Estimates, from a fitted model

# ML-estimated fundamental band gap [eV]; ML-estimated enthalpy of formation from the elements [eV/atom]
Sr2P3BrO11, 5.5, -2.61
KScBr3, 1.5, -1.94
P4N2O15, 3.5, -1.52
AsRhO, 1.8, -1.04
CaBiTe2F [P4/nmm], 0.53, -1.58
Sr0.7Ba0.3Al4O7 [C2/c], 6.1, -3.46
Sr2SiTe0.8S1.2Se2, 2.4, -1.60
Rb3Sc3Sn2O10, 4.3, -2.77
NdNiSe0.5S0.5O, 1.1, -2.11
ZnO0.65S0.35, 2.9, -1.52
Li3WO4F, 5.2, -2.55
Ca2ZnP2, 1.8, -1.08
SrZn2B2O6, 4.0, -2.53
Cr2SbSe3 [P-3m1], 0.68, -0.56
Sn2SbS1.23Se0.77I3, 1.6, -0.39
In2Bi(VO4)3, 2.5, -2.11
NdB(TaO4)2, 4.4, -3.22
Dy0.85Tm0.15NbO4, 4.8, -3.43
BiBr6Li0.85Na0.15Rb2, 2.6, -1.45
CsHgSeI, 2.6, -0.90
KTbS4, 2.4, -1.46
Fe2MoO5, 1.7, -1.77
Sr0.02Ca0.98O [Fm-3m], 6.9, -3.29
Rb1.8Ti0.2ZnH4, 3.7, -0.31
Ga0.05Si0.95, 1.0, -0.01
K3Ta2Cu3S8, 2.5, -1.12
In2SnGeSe6, 1.5, -0.48
YbInS2.95Se0.05, 1.8, -1.45
NaReSO3, 2.8, -1.54
Sm2V2IS9, 1.4, -1.28
Bi1.5Sb0.5Te1.36Se1.64, 0.23, -0.22
PrCuTe2, 0.9, -1.11